# Output of a DFT surrogate for possibly hypothetical materials (not first-principles results)

HfIr (P213), (201) surface by ML-DFT (PBEsol) -> workfunction 4.07 eV
Ta3Ir12Ga2(0 1 0) (C222, #21) by ML-DFT (PBEsol) -> workfunction 4.48 eV
MnGa3(1 0 0) (P4_2/mnm, #136) by ML-DFT (r2SCAN) -> workfunction 4.25 eV
Rh2ZnGe (Fm-3m), (331) surface by ML-DFT (r2SCAN) -> workfunction 4.67 eV